Machine-learning estimates, not calculations

formula & space group & system & method & migration barrier [eV] \\
\hline
zinc blende gallium antimonide & #216 & vanadium diffusing interstitially, 2+ charge state & estimated hybrid DFT (HSE06) & 1.29 \\